These calculated values have been blurred a little, so none is exact

1. monoclinic HfO2, S on O's site next to Ti on Hf's site: approximate HSE06 binding energy for all-neutral constituents 0.53 eV
2. alpha-Al2O3, first-neighbour pair formed by one Ga atom in place of a host Al atom and Ge on the Al sublattice: approximate HSE06 binding energy (positive if they attract) (between neutral defects) -0.01 eV
3. HfZrO4 (space group Pc), Al atom occupying a Zr site next to F replacing an O atom, an ordered alloy: approximate HSE06 energy of the +1/0 transition above the valence band top 0.7 eV
4. wurtzite GaN, first-neighbour pair formed by a single O atom replacing N and an empty Ga lattice site: approximate HSE06 thermodynamic charge transition level (0/-1) from the valence band 1.66 eV
5. wurtzite AlN (space group P63mc), Li on Al's site next to interstitial H: approximate HSE06 pair binding energy (Li_Al(-2) + H_i(-1) → Li_Al–H_i(-3)) -1.13 eV
6. Ga2O3 (space group C2/m), +4 state of interstitial C atoms, β-phase: approximate r2SCAN kinetic barrier to long-range diffusion (along [0 1 0]) 1.66 eV
7. diamond cubic Si (space group Fd-3m), As substituting for Si directly beside a single As atom replacing Si: approximate HSE06 reaction energy gain for As_Si(+1) + As_Si(+1) + 2 e⁻ → As_Si–As_Si(0) 0.54 eV
8. beta-SiC, interstitial H atom adjacent to a vacancy left by a missing C atom: approximate HSE06 E(+1/0) − E_VBM 2.23 eV
9. bulk hexagonal BN, one H atom in an interstitial position with the C-on-N substitution as its nearest neighbour: approximate HSE06 (remark: C_N–H_i(-2) is lower with its parts further apart) binding energy (positive if they attract) (Fermi level at the conduction band's bottom) -0.53 eV
10. bixbyite In2O3 (space group Ia-3), Hf-on-In substitution as a nearest neighbour of substitutional C on the O site: approximate HSE06 (remark: the host may rearrange around C_O–Hf_In(+5); C_O–Hf_In(+5) may not be converged; C_O–Hf_In(+2) has rearranged away from the named sites) position of the +5/+2 level above the VBM 1.56 eV
11. monoclinic ZrO2, Ta in place of one Zr atom next to substitutional Y on the Zr sublattice: approximate HSE06 pair binding energy (Ta_Zr(+1) + Y_Zr(-1) → Ta_Zr–Y_Zr(0)) 0.55 eV